Neural-network predictions for real and hypothetical materials (not simulated directly).

We ran ML-DFT-HSE06 on Tl₅InCl₆ in C2/m, no. 12 and found that its predicted band-gap energy is 2.61 eV.
We ran ML-DFT-HSE06 on Ag2SeI2Br4 in I4/m and found that its predicted band-gap energy is 1.80 eV.
We ran ML-DFT-HSE06 on VB₇Ti₁₂O₄₈ in P1, no. 1 and found that its predicted band-gap energy is 3.19 eV.
When Cu6Al6Si11Sb20Se4 in P1 is calculated with ML-DFT-HSE06, the predicted band-gap energy is 0.81 eV.
We ran an ML model of an optimally tuned hybrid with spin-orbit coupling on Mg22Co3Te7O3 in P21/m and found that its predicted band-gap energy is 0.57 eV.
We ran ML-DFT-HSE06 on Na₈Ti₂Ag₈Sb₂Se₉ in P-1, no. 2 and found that its predicted band-gap energy is 1.36 eV.
We ran ML-DFT-HSE06 on Cs₂AgPdF₆ in Fm-3m, no. 225 and found that its predicted band-gap energy is 0.06 eV.
We ran ML-DFT-HSE06 on ScY₁₅O₂₄ in C2, no. 5 and found that its predicted band-gap energy is 5.71 eV.
We ran ML-DFT-HSE06 on Ag₂Zn(CO₃)₂ in R-3, no. 148 and found that its predicted band-gap energy is 3.23 eV.
We ran ML-HSEsol on RaSr₂MgSi₂O₈ in P-3m1, no. 164 and found that its predicted band-gap energy is 6.60 eV.
We ran ML-GW (G0W0@r2SCAN) on BaNbF7 in P21/m and found that its predicted band-gap energy is 9.23 eV.
When TlSF5 in Cc is calculated with ML-DFT-HSE06, the predicted band-gap energy is 5.72 eV.
When ordered MgSe₀.₅Te₀.₅ in Pmc2₁, no. 26 is calculated with ML-evGW0, the predicted band-gap energy is 4.17 eV.
When Cs₂AsF₅ in P4₂/m, no. 84 is calculated with ML-DFT-HSE06, the predicted band-gap energy is 6.38 eV.
We ran ML-DFT-HSE06 on Mn9V6Bi2Sb3Te10 in Cm and found that its predicted band-gap energy is 0.47 eV.
When Cs₁₈PaAs₂Se₆S₃Br₆ in P1, no. 1 is calculated with ML-DFT-HSE06, the predicted band-gap energy is 1.73 eV.
We ran ML-DFT-HSE06 on NaCdUCl₆ in P-31c, no. 163 and found that its predicted band-gap energy is 2.77 eV.
When pyrochlore samarium pyrogermanate is calculated with ML-DFT-HSE06 (remark: 4f levels left out), the predicted band-gap energy is 4.82 eV.
When Ba2AlTe4 in P21/m is calculated with ML-DFT-HSE06, the predicted band-gap energy is 0.00 eV.
We ran ML-DFT-HSE06 on CsRbGaAg₃S₄ in P6₃/m, no. 176 and found that its predicted band-gap energy is 2.42 eV.
We ran ML-DFT-HSE06 on Te₃Mo₂WSe₂S in Cm, no. 8 and found that its predicted band-gap energy is 0.93 eV.
When NaAgO in I4/mmm is calculated with ML-DFT-HSE06, the predicted band-gap energy is 2.49 eV.
When ordered Ba₀.₂₅Ca₀.₇₅O in R-3m, no. 166 is calculated with ML-DD-r2SCANH with spin-orbit coupling, the predicted band-gap energy is 5.28 eV.
When Pb7MgF16 in Fm-3m is calculated with ML-PBE0, the predicted band-gap energy is 6.55 eV.